Approximate values from a learned model (not calculations)

ML-r²SCAN+rVV10 gives the (10-12) surface of CaTe (P3221) (from the bulk band edges) a VBM depth below vacuum of 4.75 eV.

ML-r2SCAN gives the (102) surface of Sm2AgH2 (I4/mmm) an E_vac − EF of 3.04 eV.

ML-r²SCAN+rVV10 with HSE06 band edges predicts that N on Te's site in HgCd2Te2Se (Cmc21) (in the growth that favours it most) (remark: further charges may be stable) has a formation energy for EF in the middle of the band gap of 3.90 eV.

ML-r²SCAN+rVV10 with HSE06 band edges predicts that hexagonal Al5C3N(0001) on an orthorhombic silver sulfate (001) substrate has a valence band offset Ev(Al5C3N) − Ev(Ag2SO4) of 1.56 eV.

ML-r2SCAN predicts that crystalline V3Pb deposited on a-Al2O3, interfacial oxygen 7 nm⁻² (remark: a learned potential made the glass) has an unrelaxed Wad of 1.57 J/m^2.

ML-r2SCAN gives ReAl deposited on a-SiO2 (remark: a learned potential made the glass) an unrelaxed Wad of 0.88 J/m^2.

ML-r2SCAN predicts that the (11-23) surface of Ra2BiNbO6 (R-3) has a surface energy per unit area of 0.60 J/m^2.

ML-r²SCAN+rVV10 predicts that Pm-3m TbZn(100) on Pca21 HfO2(210) (remark: this method failed a lab check) has an ideal work of separation (W_sep) of 2.15 J/m^2.

ML-r²SCAN+rVV10 predicts that I4/mmm In(101) on Pnna BiTaO4(100), fit 2 (remark: this method failed a lab check) has an ideal work of separation (W_sep) of 0.70 J/m^2.

ML-r²SCAN+rVV10 with HSE06 band edges gives orthorhombic Ba2ZnSb2(010) on a monoclinic strontium metasilicate (10-1) substrate a valence band offset Ev(Ba2ZnSb2) − Ev(SrSiO3) of 4.89 eV.

ML-r²SCAN+rVV10 gives amorphous 68.1Al2O3–20.2ZrO2–11.8HfO2 (mol%) (remark: a learned potential made the glass) a ρ of 4.11 g/cm^3.

ML-r²SCAN+rVV10 gives an orthorhombic arsenic pentoxide (100)/cubic indium oxide (100) junction (remark: this method failed a lab check) an ideal work of separation (W_sep) of 1.63 J/m^2.

ML-HSE06 gives interstitial Se in Be2OSe (P3m1) (remark: further charges may be stable) an E(1+/0) - E_VBM of 0.92 eV.

ML-r2SCAN predicts that Zn3Al6SiP4Se8 (I-4) (temperature: 300) has an isotopically pure average lattice thermal conductivity at room temperature (r2SCAN, BTE) of 11.9 W/m·K.

ML-r²SCAN+rVV10 predicts that Pm-3n Nb3Te(100) on P4/nmm LaOF(100) (remark: this method failed a lab check) has an ideal work of separation (W_sep) of 1.49 J/m^2.

ML-r2SCAN predicts that Co3Fe2NiPdSi (Pmn2_1) has a G of 79 GPa.

ML-r2SCAN predicts that the InOTi3 (001) surface (Cmcm) has a surface energy per unit area of 1.71 J/m^2.

ML-r2SCAN predicts that the (001) surface of NiGaSn (Pnma) has a surface energy per unit area of 0.92 J/m^2.

ML-r2SCAN gives Be3Mo deposited on a-HfO2 (remark: a learned potential made the glass; this method failed a lab check) an effective work function of 3.66 eV.

ML-r2SCAN gives the (110) surface of IrMg (Pm-3m) an E_vac − EF of 4.49 eV.

ML-r²SCAN+rVV10 predicts that potassium(110)/ditungsten carbide (111) (ζ-Fe2N type) (remark: this method failed a lab check) has a separation work of 1.20 J/m^2.

ML-r²SCAN+rVV10 with HSE06 band edges predicts that tetragonal copper aluminum diselenide (101) on a hexagonal molybdenum ditelluride (0001) substrate, lattice match 2 has a valence band offset Ev(CuAlSe2) − Ev(MoTe2) of -0.53 eV.

ML-r²SCAN+rVV10 with HSE06 band edges predicts that cubic barium fluoride (110) on an orthorhombic strontium hafnate (010) substrate has a valence band offset Ev(BaF2) − Ev(SrHfO3) of -2.86 eV.

ML-r2SCAN predicts that La4AuAsS2 (Cmcm) has an ωp of 2.27 eV.